Estimates, from a fitted model

The ML-estimated Young's modulus characteristic of La$_{0.8}$Eu$_{1.2}$O$_3$ is 152 GPa.

Typical ML-estimated Young's modulus E of BTe$_{0.96}$Zr$_{0.04}$: 110 GPa